Estimates, from a fitted model

For each compound: ML-estimated Vickers hardness H_V [GPa]; ML-estimated shear modulus [GPa]; ML-estimated highest phonon frequency [cm-1]
Si2Rh3 9 83 422
Sn6Y8K2S25 2.5 23.0 366
NbNaTe3 1.3 11.9 242
Cr2P3 11 111 484
In2Cu5Hf 3.8 48.6 212
Pt0.89Au0.11 1.3 68 185
Co0.96Fe0.015Ni0.0116Pt0.0174SbS0.996 9 73 369
Al2BaSiSe6 3.9 18.9 492
Er0.9Y0.1MgO3 9 88 674
Co2Hf0.9Mo0.1 11 77 315
Pd2.93Au0.07Pb 2.3 48.5 197
Ag12Ba4Rb6Se13 1.0 15.5 184
orthorhombic Gd3Si5 (Fdd2, no. 43) 5.5 56 399
cubic WMoTiNbTa (Im-3m, no. 229) 4.8 67 282
BaC 2.2 10.9 1129
Fe1.1Pd6.9 1.8 59 225